Estimates, from a fitted model

# ML-estimated highest phonon frequency [cm⁻¹]; ML-estimated thermal conductivity λ [W m⁻¹ K⁻¹]; ML-estimated ΔH_f [eV/at.]; ML-estimated Debye temperature [K]
TaCl$_{3}$O: 886, 1.1, -1.95, 177
Cs2LiZr(CN)6 [Fm-3m]: 2087, 1.3, -0.38, 209
nickel pernitride (NiN$_{2}$): 1133, 32, 0.24, 632
CsLaH6O5: 3436, 1.2, -1.72, 271
Ge$_{0.4}$In$_{0.2}$Si$_{0.32}$Sn$_{0.08}$Te: 396, 0.68, -0.22, 177
BeAl$_{2}$: 389, 100, -0.03, 658
CaFeAlO4: 815, 5.3, -2.81, 568
BaP$_{4}$O$_{8}$: 1215, 2.7, -2.54, 307
indigane (InH$_{3}$) [P6$_{3}$/m]: 2331, 4.6, 0.31, 221
Hf$_{0.97}$Ti$_{0.03}$: 136, 23, -0.06, 241
FeZnO$_{3}$: 632, 4.9, -1.58, 498
Gd2IrO5: 690, 3.6, -2.72, 344
bromine pentoxide (Br$_{2}$O$_{5}$): 895, 2.2, 0.03, 222
Rb$_{2}$PdN$_{2}$: 1132, 2.2, -0.19, 196
BaB$_{2}$H$_{8}$: 2363, 3.1, -0.38, 297
LaMgSi: 328, 5.1, -0.62, 328
Mg$_{0.93}$Ni$_{0.07}$S: 329, 3.8, -1.62, 518
Si0.9Ge0.1C [F-43m]: 883, 110, -0.33, 1045
GeI$_{3}$ClO$_{9}$: 847, 1.4, -0.59, 235
Sr$_{2}$Fe$_{0.47}$Ni$_{0.5}$Te$_{0.9024}$W$_{0.0376}$O$_{6}$: 766, 2.7, -2.31, 416
FeOI [Pmmn]: 574, 4.4, -1.05, 209
PH$_{5}$ [P2$_{1}$/c]: 2603, 3.8, 0.05, 239
Cu$_{2}$P$_{3}$O$_{8}$: 1241, 2.6, -1.97, 355
BaZr0.97Ti0.03N2: 740, 3.8, -1.50, 327